Machine-learning estimates for possibly hypothetical materials.

formula	symmetry	system	functional	remark	result
largely disordered Tl on amorphous Al2O3	-	-	ML-r²SCAN	a learned potential made the glass	unrelaxed work of separation 0.32 J/m²
MgB2 on InAlP2(001)	-	-	ML-r²SCAN	-	interface energy 0.39 J/m²
monoclinic Mo₃CuK₄O₁₄	P2₁/m	calculated at 300 K	ML-r²SCAN	-	isotopically pure lattice thermal conductivity 0.63 W/(m K)
melt-quenched amorphous H₁₂La₂₃O₅Sc₆₀ (2.405 g/cm3)	-	-	ML-r²SCAN	a learned potential made the glass	static dielectric constant 16.4
trigonal GeSb₄O₇	P-3m1	migration of the germanium vacancy, ion charge: 2, path: the easiest	ML-HSE06 on a learned potential's paths	-	migration barrier 1.56 eV
melt-quenched amorphous Se₆₄Si₃₆	-	-	ML-r2SCAN+rVV10	a learned potential made the glass	Young's modulus 14.4 GPa
orthorhombic AgY₂RbS₄	Cmcm	-	ML-HSE	-	estimated band gap 2.31 eV
tetragonal Pb₃Gd₅O	I4/mcm	-	ML-r²SCAN	-	shear modulus 38.6 GPa
monoclinic MoSrO₄	P2₁/c	hydrogen interstitial defect (Hᵢ)	ML-r2SCAN with HSE06 band edges	further charges may be stable	transition level above valence band (+1/0) 4.28 eV
cubic RhNiMnSi	F-43m	-	ML-r²SCAN	-	shear modulus 50 GPa
AuLa4Se7	P-3m1	-	ML-r2SCAN+rVV10	-	bulk modulus 50.0 GPa
tetragonal RhCo₂Zn₆Mn₃	P4/mmm	-	ML-r2SCAN+rVV10	-	shear modulus 64 GPa
trigonal GaSiAsTe	P3m1	temperature: 300	ML-r²SCAN	-	mean lattice thermal conductivity with one isotope of each element at 300 K by the Boltzmann equation in r2SCAN 22.4 W/(m K)
GaSe(0001) [P6₃/mmc] with a Ni₃Se₂(10-11) [R32] overlayer	-	-	ML-r2SCAN+rVV10 with HSE06 band edges	this method failed a lab check	electron barrier 0.79 eV
melt-quenched amorphous Al₂O₃-ZrO₂-Nb₂O₅ (35 mol% Al₂O₃ and 10.9 mol% Nb₂O₅, balance ZrO₂)	-	-	ML-r2SCAN+rVV10	a learned potential made the glass	density 4.46 g/cm³
melt-quenched amorphous As₆Ge₈Se₇₇Te₉	-	-	ML-r2SCAN+D3	a learned potential made the glass	formation energy 0.00 eV/atom
fluorite-type RaF₂	-	(111) surface	ML-RPBE	-	adsorption energy of OH by RPBE 2.11 eV
trigonal Gd₂O₂Se	P-3m1	-	ML-r²SCAN	-	electronic permittivity 5.36
TiAl(101) on Al₂SiO₅(001)	-	-	ML-r2SCAN+rVV10	this method failed a lab check	work of separation 1.33 J/m²
monoclinic In₂ScNa₃O₆	C2/m	-	ML-r²SCAN	-	formation energy -2.27 eV per atom
orthorhombic NiBaO₂	Cmcm	fluorine substituting for oxygen (FO)	ML-r2SCAN with HSE06 band edges	further charges may be stable	transition level above valence band (0/-1) 1.81 eV
monoclinic AlPO₄	Cm	P and Al on each other's sites, charge: 0	ML-r²SCAN	-	energy to exchange two nearby atoms 2.46 eV
monoclinic Mg₂TeO₅	C2/c	(110) surface, from the bulk band edges	ML-HSE	-	ionization energy 8.25 eV
rhombohedral Bi₆PbS₄	R-3m	-	ML-r²SCAN	-	estimated band gap 0.00 eV
single-layer MoSSe (Se side down) supported on graphite	-	-	ML-r2SCAN+rVV10	-	unrelaxed work of separation 0.33 J/m²
orthorhombic Zn₁₀Ca₂Nb	Cmcm	-	ML-r²SCAN	-	formation energy -0.20 eV per atom
monoclinic V₂MgO₆	C2/m	iron substituting for magnesium (Fe_Mg)	ML-HSE	further charges may be stable	transition level above valence band (+1/0) 2.44 eV
α-Cr	-	dilute Sn solute	ML-r²SCAN	-	heat of solution from its element 1.06 eV
SrTi(AsO4)2	C2/m	Ti and As on each other's sites, charge: 0	ML-r2SCAN+U	-	energy to exchange two nearby atoms 1.45 eV
tetragonal Na₁₀O₃Br₄	I4/mmm	-	ML-r2SCAN+rVV10	-	shear modulus 21.8 GPa
Sr2TaO3N	Cmcm	(110) surface, from the bulk band edges	ML-HSE	-	ionization energy 4.64 eV
Cmc21 Cs2S3(110) on Imma SiB3(110)	-	-	ML-r2SCAN+rVV10 with HSE06 band edges	-	valence offset (film less substrate) -0.01 eV